Learned estimates of DFT results for materials that may not exist (not simulated directly):

Formula & Theory & n-type barrier height [eV] \\
\hline
Sr(111) on LaScO3(010) (orthorhombic perovskite structure) & ML-r2SCAN+rVV10 with HSE06 band edges & 1.67 \\
Pb(001) on KTaO3(110) (cubic perovskite structure) & ML-r2SCAN+rVV10 with HSE06 band edges & -0.48 \\
Sn(100) on CaO(001) (rock salt structure) & ML-r2SCAN+rVV10 with HSE06 band edges & 2.56 \\
Co(0001)/SnO$_2$(110) & ML-r2SCAN+rVV10 with HSE06 band edges & -0.17 \\
Os(0001)/ZnF$_2$(110) & ML-r2SCAN+rVV10 with HSE06 band edges & 1.96 \\
Ti(0001) on LiF(110) (rock salt structure) & ML-r2SCAN+rVV10 with HSE06 band edges & 4.50 \\
Mo(110)/BeAl$_2$O$_4$(101) & ML-r2SCAN+rVV10 with HSE06 band edges & 4.16 \\
CuAu(101)/Bi$_2$O$_3$($\bar{1}$01) & ML-r2SCAN+rVV10 with HSE06 band edges & 1.65 \\
Hf(0001)/YF$_3$(111) & ML-r2SCAN+rVV10 with HSE06 band edges & 3.12 \\
Ag(111)/Nb$_2$O$_5$(100) & ML-r2SCAN+rVV10 with HSE06 band edges & 0.28 \\
Al(111)/rutile-structured GeO$_2$(110) & ML-r2SCAN+rVV10 with HSE06 band edges & 0.43 \\
NiAl(110) on NaTaO3(120) (orthorhombic perovskite structure) & ML-r2SCAN+rVV10 with HSE06 band edges & 0.03 \\
Re(0001)/CaWO$_4$(001) & ML-r2SCAN+rVV10 with HSE06 band edges & 1.38 \\
CuAu(101) on Li3PO4(110) (lithiophosphate structure) & ML-r2SCAN+rVV10 with HSE06 band edges & 5.02 \\
CoAl(110)/Nb$_2$O$_5$(111) & ML-r2SCAN+rVV10 with HSE06 band edges & 0.44 \\
CoAl(110)/YVO$_4$(100) & ML-r2SCAN+rVV10 with HSE06 band edges & 0.39 \\
CuPd(110)/BeO(11$\bar{2}$0) & ML-r2SCAN+rVV10 with HSE06 band edges & 5.47 \\
Mo(110) on BiOCl(001) (matlockite structure) & ML-r2SCAN+rVV10 with HSE06 band edges & -0.10 \\
Ir(111) on SrO-ended SrTiO3(001) (cubic perovskite structure) & ML-r2SCAN+rVV10 with HSE06 band edges & 1.84 \\
RuAl(110) on SiO2(001) (α-cristobalite structure) & ML-r2SCAN+rVV10 with HSE06 band edges & 3.33 \\
W(110)/SrMoO$_4$(112) & ML-r2SCAN+rVV10 with HSE06 band edges & 0.84 \\
Ru(0001)/LiF(001) & ML-r2SCAN+rVV10 with HSE06 band edges & 6.47 \\
Tl(0001) on LaAlO3(11−20) (rhombohedral perovskite structure) & ML-r2SCAN+rVV10 with HSE06 band edges & 1.27 \\
Os(0001)/BaSO$_4$(001) & ML-r2SCAN+rVV10 with HSE06 band edges & 4.29 \\